Machine-learning estimates, not calculations

zinc-blende CSi, As_C-Sb_Si pair; ML-estimated hybrid DFT (HSE06) (remark: shallow levels aren't counted); (+2/+1) charge transition level above the VBM: 2.05 eV
α-quartz O2Si, F_i-O_i pair; surrogate hybrid DFT (HSE06) (remark: shallow levels aren't counted); acceptor ionization energy (0/-1): 3.04 eV